Machine-learning estimates, not calculations

[ML-estimated r2SCAN+rVV10] P6/mmm NbAu2(10-10) on R-3c Zr3O(10-11): interfacial work of separation = 3.87 J/m^2
[ML-estimated r2SCAN+rVV10] monoclinic TaSe₃(101̄)/tetragonal ZrO₂(101) stack (remark: this method failed a lab check: work of separation): interfacial work of separation = 0.29 J/m^2
[ML-estimated r2SCAN+rVV10] Fm-3m BaF2(110) on Pnma Ca2Si(011): interfacial work of separation = 1.05 J/m^2
[ML-estimated r2SCAN+rVV10] hexagonal Ta₂AlC(0001)/trigonal HfS₂(0001) stack (remark: this method failed a lab check: work of separation): interfacial work of separation = 1.98 J/m^2
[ML-estimated r2SCAN+rVV10] P63/mcm Nb5N6(0001) on R-3c Ga2O3(10-11) (remark: this method failed a lab check: work of separation): interfacial work of separation = 2.78 J/m^2
[ML-estimated r2SCAN+rVV10] tetragonal Ti₅Se₄(110)/hexagonal Ti(101̄0) stack: interfacial work of separation = 2.31 J/m^2
[ML-estimated r2SCAN+rVV10] cubic SiGe(110)/orthorhombic AgCuS(010) stack: interfacial work of separation = 1.71 J/m^2
[ML-estimated r2SCAN+rVV10] F-43m InSb(110) on I41/amd ScVO4(101): interfacial work of separation = 0.45 J/m^2
[ML-estimated r2SCAN+rVV10] orthorhombic Zr₂Se(100)/cubic LuMg(110) stack: interfacial work of separation = 1.93 J/m^2
[ML-estimated r2SCAN+rVV10] Pm-3m NiAl(110) on R32 Ni3Se2(10-11): interfacial work of separation = 1.81 J/m^2
[ML-estimated r2SCAN+rVV10] cubic TaC(100)/orthorhombic IrSi(010) stack: interfacial work of separation = 2.47 J/m^2
[ML-estimated r2SCAN+rVV10] orthorhombic YF₃(010)/tetragonal PdS(100) stack: interfacial work of separation = 0.32 J/m^2
[ML-estimated r2SCAN+rVV10] cubic SrTl(110)/orthorhombic Ag₃Sn(100) stack: interfacial work of separation = 1.49 J/m^2
[ML-estimated r2SCAN+rVV10] Fm-3m Pd(111) on P42/nmc HfO2(100) (remark: this method failed a lab check: work of separation): interfacial work of separation = 1.5 J/m^2
[ML-estimated r2SCAN+rVV10] cubic TbHg(100)/fcc Cu(110) stack: interfacial work of separation = 3.13 J/m^2
[ML-estimated r2SCAN+rVV10] MoSi2-type TaNi₂(112)/orthorhombic VB(010) stack: interfacial work of separation = 5.07 J/m^2
[ML-estimated r2SCAN+rVV10] tetragonal Y₂BiO₂(103)/tetragonal Bi₂O₂Se(103) stack (remark: this method failed a lab check: work of separation): interfacial work of separation = 1.7 J/m^2
[ML-estimated r2SCAN+rVV10] cubic BeS(111)B/hexagonal InGaO₃(0001) stack: interfacial work of separation = 2.04 J/m^2
[ML-estimated r2SCAN+rVV10] tetragonal NbTe₄(111)/cubic VH₂(110) stack: interfacial work of separation = 1.28 J/m^2
[ML-estimated r2SCAN+rVV10] spinel MgSc₂S₄(100)/rhombohedral MnTiO₃(011̄2) stack: interfacial work of separation = 1.13 J/m^2
[ML-estimated r2SCAN+rVV10] TaN(101̄1) (P6̄2m)/cementite-type Cr₃C(010) stack: interfacial work of separation = 4.68 J/m^2
[ML-estimated r2SCAN+rVV10] I4/mcm Zr2Ni(110) on Pm-3m SrMg(111): interfacial work of separation = 2.14 J/m^2
[ML-estimated r2SCAN+rVV10] P-31m Ta2N(11-2-1) on P6/mmm SrPd5(10-10): interfacial work of separation = 4.37 J/m^2
[ML-estimated r2SCAN+rVV10] cubic CoGa(110)/cubic Ir(110) stack: interfacial work of separation = 4.86 J/m^2
[ML-estimated r2SCAN+rVV10] hexagonal NbSe₂(0001)/anti-ThCr2Si2-type Gd₂BiO₂(103) stack: interfacial work of separation = 1.06 J/m^2
[ML-estimated r2SCAN+rVV10] hexagonal Zr(101̄0)/delafossite CuCrO₂(112̄0) stack (remark: this method failed a lab check: work of separation): interfacial work of separation = 3.91 J/m^2
[ML-estimated r2SCAN+rVV10] hexagonal VB₂(101̄2)/MAX-phase Zr₂InN(0001) stack: interfacial work of separation = 4.41 J/m^2
[ML-estimated r2SCAN+rVV10] α-W(111)/cubic ZrRu(110) stack: interfacial work of separation = 4.22 J/m^2
[ML-estimated r2SCAN+rVV10] cubic ScS(100)/rhombohedral PrAlO₃(112̄0) stack (remark: this method failed a lab check: work of separation): interfacial work of separation = 1.14 J/m^2
[ML-estimated r2SCAN+rVV10] hexagonal Ni₃N(112̄1)/cubic Cu₃Au(110) stack: interfacial work of separation = 3.24 J/m^2
[ML-estimated r2SCAN+rVV10] tetragonal PdHg(110)/α-Al(100) stack: interfacial work of separation = 2.35 J/m^2
[ML-estimated r2SCAN+rVV10] β-W(110)/orthorhombic LaYO₃(001) stack (remark: this method failed a lab check: work of separation): interfacial work of separation = 2.37 J/m^2